# Values estimated by a neural network for materials that may not exist (not simulated directly)

compound; symmetry; case; theory; remark; result
Ni9RhSi2; P4/mmm; -; ML-r2SCAN meta-GGA; -; formation energy from the elements -0.24 eV atom⁻¹
InPaO4; P2/c; native In interstitial (In_i); ML-r2SCAN with HSE06 band edges; further charges may be stable; (1+/0) defect level above the top of the valence band 3.89 eV
monolayer molybdenum disulfide–a-Zn0.9Zr0.1O1.1 interface; -; -; ML-r2SCAN with hybrid band edges; "a learned potential made the glass; this method failed a lab check"; conduction band discontinuity ΔE_c (positive if higher in Zn0.9Zr0.1O1.1) 0.78 eV
silicon ditelluride; P2_1/c; Bi-on-Si substitution (BiSi); ML-HSE06 hybrid DFT; further charges may be stable; (0/1−) defect level above the top of the valence band 0.73 eV